Estimates, from a fitted model

For each compound: ML-estimated refractive index; ML-estimated energy gap [eV]
Ca3.23Tb0.77Bi3 intermetallic 3.76, 0.27
cesium lithium aluminum fluoride (Cs2LiAlF6) 1.44, 10.33
Tl3ZrF7 [Cm] 1.74, 4.80
tantalum silver selenide (TaAg3Se4) 2.41, 2.26
Cs3Mg2P5O16 1.57, 7.32
calcium gallium phosphide (Ca3GaP3) 2.96, 1.41
indium gallium arsenide (In0.06Ga0.94As) [#186] 3.43, 1.33
cerium thallium sulfide (CeTl2S5) 2.76, 1.61
BaNa3Ti2V3O14 2.04, 2.55
Hg3P2F12 1.52, 4.79
Cs2Cr4NiH4O16 1.86, 1.86
yttrium aluminum thallium oxide (Y3Al5Tl6O21) 2.13, 2.71
La2Ga0.9P0.1N3 2.80, 2.29
K2Ni2PbF8 1.55, 4.55
Rb2CuCl4(K2O)2 1.59, 2.37
AlSi0.02N0.98 2.12, 6.00